These calculated values have been blurred a little, so none is exact.

Our approximate PBE0 estimate of the pair binding energy for Sc_Hf⁻ + W_Hf²⁺ ⇌ (Sc_Hf–W_Hf)⁺ (positive means attraction) for tungsten incorporated on the hafnium sublattice complexed with scandium incorporated on the hafnium sublattice in m-hafnium oxide is 1.08 eV.
In the case of the Si-on-Si0.75Ge0.25(001) heterojunction with Sn incorporated on an interfacial Ge or Si lattice site (1.66×10¹⁴ per cm²) (remark: the alloy is an ordered stand-in), the E_seg (from bulk Si) from approximate r²SCAN is -0.02 eV.
Going by approximate HSE06, the pair binding energy for neutral pair from neutral constituents (positive means attraction) for strontium incorporated on the hafnium sublattice complexed with calcium incorporated on the hafnium sublattice in monoclinic hafnium oxide (P21/c, #14) (remark: the host may rearrange around Ca_Hf–Sr_Hf(0); the host may rearrange around Ca_Hf(0); the host may rearrange around Sr_Hf(0)) should be 0.53 eV.
The table lists the approximate r2SCAN (VASP, unrelaxed) ΦBn shift for the As dopant occupying Si site 2 in plane 1 of an amorphous Mo0.33Si0.67 contact to Si (2 Mo and 3 Si nearest neighbors, sample 1) as about -0.1 eV.
